formula	symmetry	method	interband ε2 (1 eV)
CaRhBi2	P-3m1	ML-r²SCAN	30.5
monoclinic Ba2 Bi1 Ir3 O12	C2/m, monoclinic	ML-r²SCAN	15.7
tetragonal ordered Ti0.5Zr0.5Ir	P4/mmm, tetragonal	ML-r²SCAN	20.8
trigonal Li3 Te12 Ti4 Zr2	P-3m1, trigonal	ML-r²SCAN+rVV10	12.3
monoclinic Ag2 Au6 Mg3	C2/m, monoclinic	ML-r²SCAN	34.1
tetragonal Pd4 Pt4 V1	I4/mmm, tetragonal	ML-r²SCAN	68
NbFeNiGa	I-4m2	ML-r²SCAN	34.3
trigonal Au2 Nb1 Ni3	P3m1, trigonal	ML-r²SCAN	49.7
MgZr2Au	P4mm	ML-r²SCAN	42.3
tetragonal Co5 Te1	P4/mmm, tetragonal	ML-r²SCAN	39.6
trigonal Co2 Ir2 Zn1	P-3m1, trigonal	ML-r²SCAN	47.2
tetragonal Ag1 Ni2 Se3	P4/mmm, tetragonal	ML-r²SCAN	28.9
tetragonal Au6 Cu1 Mn1	P4/nmm, tetragonal	ML-r²SCAN	21.0
TiPt5Hg2	I4/mmm	ML-r²SCAN	38.6
hexagonal C2 Ca5 Si6 Zr5	P63/mcm, hexagonal	ML-r²SCAN	16.9
Mn3Pb2Se2	R-3m	ML-r²SCAN	20.4